Task: estimate the ML-DFT (r2SCAN) result for a neutral Pd monovacancy in Bi$_{7}$Pd$_{3}$ (Im$\bar{3}$m) (Pd-rich growth conditions).
Answer: net magnetic moment change Δμ 0.00 Bohr magnetons